a solid solution of iron in silver at a temperature of 650 K was studied in ML-DFT-r2SCAN, where its segregation free energy at grain boundaries (ΔF_seg) equals -0.1 eV.
amorphous As61Mg31Sr8 oxynitride with 28% N was studied in an ML model of a learned potential, where its density (d) equals 3.9 g/cm³.
tetragonal Ag7BAu8F32 in I422, #97 was studied in ML-PBE0, where its ΔH_f equals -1.2 eV/atom.
Within ML-DFT-r2SCAN, monoclinic Rh2RuS4 in C2/m, #12 is found to have a ρ(300 K) of 69 μΩ cm.